Surrogate-model predictions

crystal & method & remark & interfacial cleavage energy [J/m2] \\
\hline
Sr-terminated SrHfO$_{3}$(101) with an Al(001) overlayer & estimated r2SCAN+rVV10 & this method failed a lab check: a work of adhesion's change between two substrates & 1.1 \\